formula	theory	remark	unrelaxed W_sep [J/m²]
largely disordered Zr3Os on amorphous Al2O3	ML-DFT-r2SCAN	a learned potential made the glass	3.96